Q: What does ML-DD-RSH-CAM give for V(O) in rhombohedral Ca₇Hf(BO₃)₆ in R-3, no. 148 (remark: further charges may be stable)?
A: The transition level ε(0/1−) measured from the VBM is 7.52 eV.